a-GaMgTaOx (Ga:Mg:Ta = 81:13:6) / ML-DFT (r2SCAN) (remark: a learned potential made the glass) / formation energy: -2.4 eV/atom
CsAl2SbTe2 (P-4m2), (111) surface / ML-r²SCAN+rVV10 / ionization energy: 4.5 eV
amorphous SiO2/HfO2 stack with an oxide layer whose cations are 50% dysprosium and 50% radium at a combined areal density of 3.6×10¹⁴ cm⁻² / ML-DFT (r2SCAN) (remark: a learned potential made the glass; this method failed a lab check; the HfO2 is largely crystalline) / threshold shift: -0.77 V
amorphous Sb16As5Te40Se39 / ML-r²SCAN with HSE06's shift (remark: a learned potential made the glass; this method failed a lab check) / predicted Tauc gap: 0.8 eV
tetragonal AlInAg2Te4 (I-4), Al and In on each other's sites, charge: 0 / ML-r²SCAN+rVV10 / energy to exchange two nearby atoms: 0.1 eV
a-Si0.51B0.44In0.05Ox / ML-DFT (r2SCAN) (remark: a learned potential made the glass) / static dielectric constant: 4.0
orthorhombic Ba2GeS4 (Ama2) / ML-hybrid DFT (HSE06) / electronic permittivity: 4.4
rhombohedral zinc metatitanate (R3c), N incorporated on the O sublattice (NO), defect formation energy minimized over growth conditions / ML-r²SCAN with HSE06 band edges (remark: further charges may be stable) / formation energy with Fermi level in mid gap: 2.1 eV
P-3m1 CaMg2N2(10-11) on Cmc21 Sr2Nb2O7(010), fit 2 / ML-r²SCAN+rVV10 (remark: this method failed a lab check) / work of separation: 0.8 J/m²
crystalline AlOs/SiO2 stack / ML-DFT (r2SCAN) (remark: a learned potential made the glass) / unrelaxed work of separation: 1.3 J/m²
C6H9N15O4 (P-1) / ML-DFT (r2SCAN) / electronic permittivity: 3.0
ZrMo2(110) (Fd-3m)/Sr2Si(100) (Pnma) Schottky contact / ML-r²SCAN+rVV10 with HSE06 band edges (remark: this method failed a lab check) / electron barrier: 0.1 eV
HfSi(210) (Pnma)/CsAu(110) (Pm-3m) Schottky contact / ML-r²SCAN+rVV10 with HSE06 band edges (remark: this method failed a lab check) / electron barrier: -0.1 eV
NbAs(001) (I4_1md)/Zn2V2O7(110) (C2/m) Schottky contact / ML-r²SCAN+rVV10 with HSE06 band edges (remark: this method failed a lab check) / electron barrier: 0.3 eV
a-Ge–As–Se (17 at.% Ge, 64 at.% As and 19 at.% Se) / ML-r²SCAN with HSE06's shift (remark: a learned potential made the glass; this method failed a lab check) / predicted Tauc gap: 0.9 eV
monoclinic C4H7KO6 (Cc), neutral C vacancy (VC), in the carbon-rich limit / ML-r²SCAN+rVV10 / formation energy: 1.3 eV